Learned estimates of DFT results:

[ML-r2SCAN] melt-quenched amorphous Sr19.5Al15.3Si7.6O57.6 (remark: a learned potential made the glass): estimated band gap including tail states = 3.9 eV